Properties predicted by machine learning (not calculations)

| Crystal | Space group | Case | Theory | Ionization potential (IP) [eV] |
|---|---|---|---|---|
| CsCa₃NbO₆ | R-3c, rhombohedral | (11-20) face, from the bulk band edges | ML-HSE06 | 4.53 |